# ML estimates for real and hypothetical materials

Ga1 N1 O2 Zn2 (Cmc21, orthorhombic), C-for-N substitution; ML-r²SCAN with HSE06 band edges (remark: further charges may be stable); (+1/0) thermodynamic transition level above the valence band edge 0.8 eV
magnesium selenide (MgSe) (Cmc21, orthorhombic), Se self-interstitial; ML-r²SCAN with HSE06 band edges (remark: further charges may be stable); (+1/0) thermodynamic transition level above the valence band edge 0.7 eV